Estimated by a model fitted to DFT

crystal, space group, system, functional, remark, result
rutile GeO2, P4_2/mnm, complex of a substitutional Zr impurity at the Ge site and a substitutional In impurity at the Ge site, ML-estimated HSE, -, binding energy (positive if they attract) (Fermi level at mid-gap) 0.03 eV
zinc-blende CdTe, F-43m, "Re hopping between interstitial positions, q = +2", estimated r²SCAN, -, migration barrier 0.89 eV
C54 TiSi2, Fddd, migration of the Ta_Si–V_Si pair, ML-predicted r²SCAN, -, migration barrier 1.64 eV
InGaZnO4, P2/m, "complex of a substitutional Li impurity at the Zn site and a substitutional B impurity at the Ga site, an ordered alloy", ML-HSE, -, binding energy (positive if they attract) (B_Ga(0) + Li_Zn(-1) → B_Ga–Li_Zn(-1)) 0.11 eV
cuprite Cu2O, Pn-3m, "Ga hopping between interstitial positions, q = +3", surrogate HSE, -, migration barrier 0.61 eV
hexagonal BN, P6_3/mmc, "migration of the I_N–V_N pair, q = -1", surrogate r²SCAN, -, migration barrier 5.59 eV
monoclinic ZrO2, P21/c, Ta on Zr's site next to W on Zr's site, ML-estimated HSE, shallow levels aren't counted, transition level above valence band (+2/+1) 3.34 eV
wurtzite AlN, P63mc, O on N's site next to Y on Al's site, ML-HSE, -, binding energy (positive if they attract) (between neutral defects) 0.92 eV
monoclinic HfO2, -, complex of a Be interstitial defect and a substitutional Sr impurity at the Hf site, ML-estimated HSE, -, binding energy (positive if they attract) (Fermi level at mid-gap) 1.34 eV
β-Ga2O3, -, complex of a substitutional P impurity at the Ga site and a substitutional Na impurity at the Ga site, surrogate HSE, -, binding energy (positive if they attract) (Na_Ga(-2) + P_Ga(+2) → Na_Ga–P_Ga(0)) 1.96 eV
beta-Si3N4, -, complex of a substitutional Sn impurity at the Si site and a substitutional Sn impurity at the Si site, estimated HSE, -, binding energy (positive if they attract) (Fermi level at the valence band's top) -0.18 eV
low quartz (SiO2), -, complex of a substitutional Mg impurity at the Si site and a substitutional Fe impurity at the Si site, ML-HSE, -, binding energy (positive if they attract) (Fe_Si(0) + Mg_Si(-1) → Fe_Si–Mg_Si(-1)) 1.42 eV